Estimated by a model fitted to DFT

ML-predicted r2SCAN+rVV10 predicts that Fe$_{3}$Al$_{2}$Si$_{4}$(001) (Cmcm) deposited on MoS$_{2}$(0001) (P6$_{3}$/mmc) (remark: this method failed a lab check: work of separation) has a work of separation (WoS) of 1.15 J/m². ML-predicted r2SCAN+rVV10 predicts that BaAg$_{5}$(0001) (P6/mmm) deposited on Mo(111) (Im$\bar{3}$m) has a work of separation (WoS) of 2.56 J/m². ML-predicted r2SCAN+rVV10 predicts that P63/mmc MoTe2(0001) on 4H SiC(0001)B has a work of separation (WoS) of 0.63 J/m². ML-predicted r2SCAN+rVV10 predicts that P21/m Ir4Si5(10-1) on P63/mmc C(0001) has a work of separation (WoS) of 0.39 J/m². ML-predicted r2SCAN+rVV10 predicts that the Sr(111)–Sc-terminated ScB$_{2}$(11$\bar{2}$1) interface (remark: this method has passed no lab check, and failed one on pairs that react) has an interfacial cleavage energy of 1.13 J/m². ML-predicted r2SCAN+rVV10 predicts that Ru(0001) (P6$_{3}$/mmc) deposited on K$_{3}$As(10$\bar{1}$1) (P6$_{3}$/mmc) (remark: this method failed a lab check: work of separation) has a work of separation (WoS) of 1.45 J/m². ML-predicted r2SCAN+rVV10 gives Rb$_{2}$Se(110) (Fm$\bar{3}$m) deposited on YScO$_{3}$(001) (Pnma) a work of separation (WoS) of 0.88 J/m². ML-predicted r2SCAN+rVV10 predicts that FeAl$_{3}$Si$_{2}$(001) (Pbcn) deposited on ZrTe(10$\bar{1}$0) (P$\bar{6}$m2) has a work of separation (WoS) of 1.09 J/m². ML-predicted r2SCAN+rVV10 predicts that SiO$_{2}$(001) (I$\bar{4}$2d) deposited on SrY$_{2}$O$_{4}$(001) (Pnma) has a work of separation (WoS) of 2.06 J/m². ML-predicted r2SCAN+rVV10 gives ZrW$_{2}$(100) (Fd$\bar{3}$m) deposited on Ti$_{6}$Ge$_{5}$(010) (Ibam) a work of separation (WoS) of 4 J/m². ML-predicted r2SCAN+rVV10 predicts that the Nb(110)–ZrN(110) interface (remark: this method has passed no lab check, and failed one on pairs that react) has an interfacial cleavage energy of 3.83 J/m². ML-predicted r2SCAN+rVV10 gives CuI(10$\bar{1}$0) (P6$_{3}$mc) deposited on HfO$_{2}$(101) (P4$_{2}$/nmc) a work of separation (WoS) of 0.4 J/m². ML-predicted r2SCAN+rVV10 predicts that Nb(111) (Im$\bar{3}$m) deposited on AgCuS(001) (Cmcm) (remark: this method failed a lab check: work of separation) has a work of separation (WoS) of 3.56 J/m². ML-predicted r2SCAN+rVV10 predicts that PtTe$_{2}$(0001) (P$\bar{3}$m1) deposited on Ta$_{2}$GaC(0001) (P6$_{3}$/mmc) has a work of separation (WoS) of 2.16 J/m². ML-predicted r2SCAN+rVV10 predicts that MoTe$_{2}$(0001) (P6$_{3}$/mmc) deposited on RbCaF$_{3}$(110) (Pm$\bar{3}$m) has a work of separation (WoS) of 0.24 J/m². ML-predicted r2SCAN+rVV10 gives Fm-3m Co2MnAl(111) on P63/mmc NbSe2(0001) a work of separation (WoS) of 2.21 J/m². ML-predicted r2SCAN+rVV10 predicts that Fm-3m NaBr(100) on R-3m KErS2(0001) has a work of separation (WoS) of 0.21 J/m². ML-predicted r2SCAN+rVV10 predicts that C(0001) (P6$_{3}$/mmc) deposited on Ba$_{2}$PbO$_{4}$(112) (I4/mmm) (remark: this method failed a lab check: work of separation) has a work of separation (WoS) of 0.21 J/m². ML-predicted r2SCAN+rVV10 predicts that NbB(010) (Cmcm) deposited on SrMg$_{2}$N$_{2}$(0001) (P$\bar{3}$m1) (remark: this method failed a lab check: work of separation) has a work of separation (WoS) of 2.06 J/m². ML-predicted r2SCAN+rVV10 gives SrAs(10$\bar{1}$0) (P$\bar{6}$2m) deposited on KI(110) (Fm$\bar{3}$m) a work of separation (WoS) of 0.53 J/m². ML-predicted r2SCAN+rVV10 gives Co$_{2}$Si(001) (Pnma) deposited on Ge$_{4}$As$_{2}$Te$_{7}$(0001) (R$\bar{3}$m) (remark: this method failed a lab check: work of separation) a work of separation (WoS) of 1.6 J/m². ML-predicted r2SCAN+rVV10 gives Ga(010) on Ta-ended Ta2N(0001) (ε-Fe2N structure) (remark: this method has passed no lab check, and failed one on pairs that react) an interfacial cleavage energy of 3.73 J/m². ML-predicted r2SCAN+rVV10 predicts that RuB$_{2}$(100) (Pmmn) deposited on Sc$_{2}$O$_{2}$S(0001) (P6$_{3}$/mmc) (remark: this method failed a lab check: work of separation) has a work of separation (WoS) of 1.33 J/m². ML-predicted r2SCAN+rVV10 gives P4mm PbTiO3(100) on Pm-3m ScF3(100) a work of separation (WoS) of 0.71 J/m².